Output of a DFT surrogate for possibly hypothetical materials (not calculations):

At the ML-HSE06 level, the (101) surface of C22H24O16Pr2 [P-1] (from the bulk band edges) (remark: 4f levels left out) shows an ionization potential of 7.20 eV. At the ML-r²SCAN+rVV10 level, the (321) surface of Tm3Au3Sb4 [I-43d] (remark: 4f levels left out) shows an ionization potential of 4.56 eV. At the ML-r²SCAN with HSE06 band edges level, the NbIr/CdS (10-10) interface (remark: this method failed a lab check) shows an Ec − EF at the interface of 0.11 eV. According to ML-r²SCAN+rVV10 with HSE06 band edges, Fm-3m NaI(110) on I4mm BaSrTi2O6(110) [perovskite (100)] has a barrier height for holes going from the film to the substrate of 1.80 eV.